Estimated by a model fitted to DFT

2H-WS2, complex of a Zn_W substitution and a Zr_W substitution; ML-estimated HSE06 (remark: shallow levels aren't counted); thermodynamic -1/-2 level above the valence band 0.69 eV
beta-SiC, complex of substitutional As on the Si sublattice and a F_C substitution; ML-predicted HSE06 (remark: shallow levels aren't counted); ε(+1/0) above the valence band maximum 2.01 eV
Hf0.5Zr0.5O2 in hafnia's polar orthorhombic form, with Hf and Zr in alternate (001) planes, C on O's site next to Sr on Zr's site; estimated HSE06 (remark: shallow levels aren't counted); position of the 0/-1 level above the VBM 3.44 eV
monoclinic ZrO2, nearest-neighbour pair of one O atom in an interstitial position and one Re atom in place of a host Zr atom; estimated HSE06 (remark: shallow levels aren't counted); location of ε(-2/-3) above the valence band edge 5.13 eV
cubic BN, 1NN complex of Ti occupying one B site with the B monovacancy; surrogate HSE06 (remark: shallow levels aren't counted); location of ε(+1/0) above the valence band edge 0.82 eV
w-AlN, complex of a manganese atom occupying an aluminum site and interstitial carbon; ML-predicted HSE06 (remark: shallow levels aren't counted); transition level above valence band (+3/+2) 0.99 eV
HfSiO4 in I41/amd, extra Ni atom between lattice sites adjacent to the Mg-on-Hf substitution; ML-HSE06 (remark: shallow levels aren't counted); thermodynamic charge transition level (+1/0) from the valence band 1.54 eV
low quartz (SiO2), Ca on Si's site next to Nb on Si's site; ML-HSE06 (remark: shallow levels aren't counted); thermodynamic -1/-2 level above the valence band 6.44 eV
β-Ga2O3, Cr_i defect as a nearest neighbour of C at a site normally held by Ga; ML-HSE06 (remark: shallow levels aren't counted); +4/+3 ionization level above the VBM 1.09 eV
silicon, extra Na atom between lattice sites paired with an extra Cr atom between lattice sites at nearest-neighbour distance; estimated HSE06 (remark: shallow levels aren't counted); ε(+2/+1) − E_V 0.66 eV
hexagonal GaN, Nb_Ga-Sn_Ga pair; ML-estimated HSE06 (remark: shallow levels aren't counted); transition level above valence band (+3/+2) 1.61 eV
monoclinic HfO2 in P21/c, In at a site normally held by Hf paired with As at a site normally held by O at nearest-neighbour distance; surrogate HSE06 (remark: shallow levels aren't counted); +1/0 ionization level above the VBM 2.48 eV